# ML estimates for materials that may not exist

| compound | symmetry | case | functional | result |
|---|---|---|---|---|
| BaTb2PdS5 | P4/mbm, no. 127 | 300 K | ML-r²SCAN | heat-capacity-weighted anharmonic phonon linewidth as a percentage of frequency 3.3 |
| AlCoWO6 | P-31c | - | ML-r2SCAN+U | paramagnetic Curie–Weiss temperature -20 K |